Estimates, from a fitted model

Columns: ML-estimated forbidden gap [eV]; ML-estimated melting point [K]; ML-estimated characteristic Debye temperature [K]; ML-estimated volume per atom V₀ [Å³ per atom]; ML-estimated formation enthalpy [eV per atom]
K$_2$Co$_{0.3}$Au$_{0.7}$AsS$_4$ | 1.80 850 190 27 -0.73
Sr2B7BrO12 | 6.69 1375 510 11.6 -2.85
FeO$_6$Pb$_2$W | 1.53 1410 280 13.0 -1.72
I41cd Ce2.4Sc5.6Sb2S15 | 1.38 1516 320 22 -1.81
WS$_{1.12}$Se$_{0.88}$ | 1.86 1610 250 18.8 -0.79
Cs$_2$Mo$_3$O$_{12}$Zr | 3.46 1317 240 18.7 -2.40
Aem2 YNbSe2O8 | 3.55 1155 380 13.4 -2.13
As$_{3.8}$P$_{0.2}$Os | 0.45 1390 390 18.1 -0.26